Neural-network predictions:

| formula | functional | remark | effective workfunction Φ<sub>eff</sub> [eV] |
|---|---|---|---|
| crystalline MoWC<sub>2</sub>/a-ZrO<sub>2</sub> | ML-r2SCAN | a learned potential made the glass; this method failed a lab check | 4.21 |
| crystalline RuTa/a-Al<sub>2</sub>O<sub>3</sub> | ML-r2SCAN | a learned potential made the glass; this method failed a lab check | 4.24 |